A fitted model's guesses for known or invented materials:

ML-r²SCAN+rVV10 run on melt-quenched amorphous Ta0.28B0.72 (2.713 g/cc) (remark: a learned potential made the glass) finished: Young's modulus = 395 GPa
ML-r2SCAN run on a-Sr0.46Ni0.46P0.08 (remark: a learned potential made the glass; the modulus is about 15% above a fully relaxed glass's) finished: Young's modulus = 31.2 GPa
ML-r²SCAN+rVV10 run on melt-quenched amorphous C-Si-N (30 at.% Si and 18 at.% N, balance C, 2.327 g/cc) (remark: a learned potential made the glass) finished: Young's modulus = 183 GPa
ML-r²SCAN+rVV10 run on melt-quenched amorphous Si0.66Al0.34O1.83 (remark: a learned potential made the glass) finished: Young's modulus = 78 GPa
ML-r²SCAN+rVV10 run on melt-quenched amorphous silicon-nitrogen-hydrogen (46 at.% Si, 13 at.% N and 41 at.% H, 2.405 g/cc) (remark: a learned potential made the glass) finished: Young's modulus = 116 GPa
ML-r²SCAN+rVV10 run on melt-quenched amorphous Ge0.07Si0.47Te0.46 (remark: a learned potential made the glass) finished: Young's modulus = 32.3 GPa
ML-r²SCAN+rVV10 run on melt-quenched amorphous silicon-nitrogen-hydrogen (42 at.% Si, 31 at.% N and 27 at.% H, 2.522 g/cc) (remark: a learned potential made the glass) finished: Young's modulus = 144 GPa
ML-r²SCAN+rVV10 run on amorphous Zr77La23 oxynitride with 20% N (remark: a learned potential made the glass) finished: Young's modulus = 122 GPa
ML-r²SCAN+rVV10 run on amorphous B64H36 at 2.102 g/cm³ (remark: a learned potential made the glass) finished: Young's modulus = 257 GPa
ML-r²SCAN+rVV10 run on melt-quenched amorphous boron yttrium aluminum oxynitride (Y/(B+Y+Al) = 0.19, Al/(B+Y+Al) = 0.14, N/(N+O) = 0.2) (remark: a learned potential made the glass) finished: Young's modulus = 83 GPa
ML-r²SCAN+rVV10 run on melt-quenched amorphous Nb0.55Hf0.26Ta0.19O2.37 (remark: a learned potential made the glass) finished: Young's modulus = 84 GPa
ML-r²SCAN+rVV10 run on melt-quenched amorphous Mg0.62Hf0.38O1.38 (remark: a learned potential made the glass) finished: Young's modulus = 137 GPa
ML-r²SCAN+rVV10 run on melt-quenched amorphous Ga0.05Ge0.09As0.31Sb0.55 (remark: a learned potential made the glass) finished: Young's modulus = 35.3 GPa
ML-r2SCAN run on a-Zr0.67Hf0.15Si0.18 (remark: a learned potential made the glass; the modulus is about 15% above a fully relaxed glass's) finished: Young's modulus = 98 GPa
ML-r²SCAN+rVV10 run on melt-quenched amorphous Ni0.76Si0.2H0.04 (2.360 g/cc) (remark: a learned potential made the glass) finished: Young's modulus = 152 GPa
ML-r²SCAN+rVV10 run on melt-quenched amorphous Te-As-Ge (25 at.% As and 25 at.% Ge, balance Te) (remark: a learned potential made the glass) finished: Young's modulus = 23.0 GPa
ML-r²SCAN+rVV10 run on melt-quenched amorphous silicon titanium oxynitride (Ti/(Si+Ti) = 0.38, N/(N+O) = 0.05) (remark: a learned potential made the glass) finished: Young's modulus = 75 GPa
ML-r2SCAN run on a-Fe0.48Ta0.2Zr0.18La0.14 (remark: a learned potential made the glass; the modulus is about 15% above a fully relaxed glass's) finished: Young's modulus = 71 GPa
ML-r²SCAN+rVV10 run on melt-quenched amorphous Ge0.22Te0.22Se0.56 (remark: a learned potential made the glass) finished: Young's modulus = 15.1 GPa
ML-r²SCAN+rVV10 run on melt-quenched amorphous aluminum scandium oxynitride (Sc/(Al+Sc) = 0.42, N/(N+O) = 0.43) (remark: a learned potential made the glass) finished: Young's modulus = 161 GPa
ML-r²SCAN+rVV10 run on melt-quenched amorphous Hf0.68Nb0.32O2.16 (remark: a learned potential made the glass) finished: Young's modulus = 124 GPa
ML-r2SCAN run on amorphous Fe44B22N27P7 (remark: a learned potential made the glass; the modulus is about 15% above a fully relaxed glass's) finished: Young's modulus = 161 GPa
ML-r²SCAN+rVV10 run on melt-quenched amorphous In0.46Al0.23Si0.18Sn0.13O1.66 (remark: a learned potential made the glass) finished: Young's modulus = 108 GPa
ML-r²SCAN+rVV10 run on melt-quenched amorphous Zn0.49Al0.2Te0.31 (remark: a learned potential made the glass) finished: Young's modulus = 53 GPa